Estimated by a model fitted to DFT

compound; theory; remark; result
CaF2(110) with a Sr2PdO3(001) overlayer; estimated r2SCAN+rVV10; -; interface separation energy 1.26 J m-2
Mg3NF3(100) with an YPt3(110) overlayer; estimated r2SCAN+rVV10; this method failed a lab check: work of separation; interface separation energy 1.93 J m-2
hexagonal GaN(0001)B with a MoP(0001) overlayer; estimated r2SCAN+rVV10; this method failed a lab check: work of separation; interface separation energy 3.91 J m-2
Pr2O2S(0001) with a CaGeN2(110) overlayer; estimated r2SCAN+rVV10; -; interface separation energy 1.39 J m-2
Co2FeAl(111) with a ZrSiS(001) overlayer; estimated r2SCAN+rVV10; -; interface separation energy 1.82 J m-2
Re(0001) on MoSi2(110) (molybdenum disilicide structure); estimated r2SCAN+rVV10; this method has passed no lab check, and failed one on pairs that react; work of interfacial separation per unit area 4.69 J m-2
TiW(111) [bcc (111)] with a Pt3Ge2(100) overlayer; estimated r2SCAN+rVV10; -; interface separation energy 5.36 J m-2
Cmcm CrB(021) on C2/c SnNb2O6(100); estimated r2SCAN+rVV10; this method failed a lab check: work of separation; interface separation energy 1.65 J m-2
Pm-3m CoAl(110) on Pm-3m ZrRh3(100); estimated r2SCAN+rVV10; -; interface separation energy 4.5 J m-2
KH(100) with a Fe(110) overlayer; estimated r2SCAN+rVV10; this method failed a lab check: work of separation; interface separation energy 0.38 J m-2
RbLuSe2(0001) with a Ta2GaC(0001) overlayer; estimated r2SCAN+rVV10; this method failed a lab check: work of separation; interface separation energy 0.46 J m-2
V(110) coating on lithium metasilicate-structured Li2SiO3(100); estimated r2SCAN+rVV10; this method failed a lab check: a work of adhesion's change between two substrates; work of interfacial separation per unit area 0.89 J m-2